Approximate values from a learned model for materials that may not exist (not calculations):

compound  space group  method  absorption of a small sphere in water (700 to 1350 nm) [μm²/μm³]
GaFe4Cu5  #123  ML-r²SCAN  4.20
Cu6ZnSn  I41/amd  ML-r²SCAN  1.32
Zn3Rh4Ge  #139  ML-r²SCAN  7.71
Al4Pd3Ru  #123  ML-r²SCAN  5.95
Ni12GeSi5  #71  ML-r²SCAN  4.65
PdNi2Nb  #139  ML-r²SCAN  2.69
RhMn2Ge  #216  ML-r²SCAN  6.77
MgPd7Ba2  #115  ML-r²SCAN  5.92
Zn4Sb2Te  #227  ML-r²SCAN  1.44
Al7Au4Ce3  #12  ML-r²SCAN  4.58
Rh2CoYB  #123  ML-r²SCAN  3.20
TiIrNb6  #200  ML-r²SCAN  2.89
GaZn4Pt5  #123  ML-r²SCAN  5.51
NiNb3Ta2  #216  ML-r²SCAN  2.97
MgCaC  #12  ML-r²SCAN  7.36
ScO2Ag2  #65  ML-r²SCAN  12.3
PtTmB  #187  ML-r²SCAN  5.53
Ir2BiNb  #123  ML-r²SCAN  4.00
Cu3LaIn  #63  ML-r²SCAN  4.27
Sn3Zr5S  #193  ML-r²SCAN  5.36
LuMg2Ir  Cmcm  ML-r²SCAN  6.34
PtSn4AgTl2ZrCa  #129  ML-r²SCAN  3.81
Sn5Ag2Y  #81  ML-r²SCAN  2.68
Pd3In12V2Nb  #166  ML-r²SCAN  3.73
Ir6RuCr  #123  ML-r²SCAN  2.55
Al2Ga4Zn  #11  ML-r²SCAN  1.20
Pt2NiFeZr4  #119  ML-r²SCAN  5.03
SnNi2  #63  ML-r²SCAN  5.55
Ni2LaGeAs  #123  ML-r²SCAN  7.35
PbGa2In2AlC18  #67  ML-r²SCAN  13.4
Cu7Al21Y6YbSr  #216  ML-r²SCAN  4.40
Y3Si3Ni3Pd5  #189  ML-r²SCAN  5.40